The (510) surface of Zr5C2 (C2/c) was studied in ML-r²SCAN+rVV10, where its workfunction equals 3.66 eV.

Within ML-r²SCAN with HSE06 band edges, Cl on S's site in Na2ZrSe2S (P21) (in the growth that favours it most) (remark: further charges may be stable) is found to have a formation energy ΔE_f with the Fermi level at the center of the bandgap of -0.08 eV.

a film of Fe (110) on SrHfO₃ (001) (orthorhombic perovskite structure) was studied in ML-r²SCAN+rVV10 with HSE06 band edges, where its n-SBH equals 1.64 eV.

the Zn (10-10)/ML GaTe junction was studied in ML-r²SCAN+rVV10 with HSE06 band edges (remark: this method failed a lab check), where its n-SBH equals 0.70 eV.

The (110) face of cubic GaTiAu₂ (Fm-3m) was studied in ML-r2SCAN, where its workfunction equals 4.65 eV.

Sr2Au2Bi3 (C2/m) was studied in ML-PBEsol + SOC, where its intrinsic resistivity at 300 K equals 70 uOhm cm.

GaAs/AlₓGa₁₋ₓP (x = 0.5625) grown on In₀.₁₈₇₅Ga₀.₈₁₂₅P(001) was studied in ML-HSE06 + SOC (remark: this method failed a lab check), where its valence-band offset (GaAs minus Al₀.₅₆₂₅Ga₀.₄₃₇₅P) equals 0.93 eV.

Within ML-r2SCAN, hexagonal Ni₂GeAs (P-6m2) is found to have a ΔH_f of -0.26 eV/atom.

Within ML-DD-RSH-CAM, the Nb_Zr defect in tetragonal CaZrV₂O₈ (I-4m2) (remark: further charges may be stable) is found to have a (1+/0) CTL above the VBM of 3.70 eV.

amorphous Ta₀.₈₄Al₀.₁₂Ti₀.₀₄O₂.₃₆ was studied in ML-r²SCAN with HSE06's shift (remark: a learned potential made the glass; this method failed a lab check), where its estimated Tauc gap equals 4.65 eV.

Within ML-r2SCAN, Ni8Sn7Rh3Au (Pmmm) is found to have a shear modulus of 58 GPa.

The (100) face of monoclinic Co₁₅RuAl₁₅B (Pc) was studied in ML-r2SCAN, where its workfunction equals 4.70 eV.

a film of Re (0001) on SrO (110) (rock salt structure) was studied in ML-r²SCAN+rVV10 with HSE06 band edges, where its n-SBH equals 1.33 eV.

Within ML-r²SCAN+rVV10, amorphous Hf70Ba30 oxynitride with 50% N (remark: a learned potential made the glass) is found to have a Young modulus of 92 GPa.

Within ML-r²SCAN+rVV10 with HSE06 band edges, the NdAlO₃ (10-11) (R-3c)/LaBr₃ (10-10) (P6₃/m) interface (remark: 4f levels left out) is found to have a valence-band offset (NdAlO₃ minus LaBr₃) of -0.39 eV.

Within ML-PBEsol, orthorhombic Ta₈MoGa₂As (Cccm) is found to have a bulk modulus K of 205 GPa.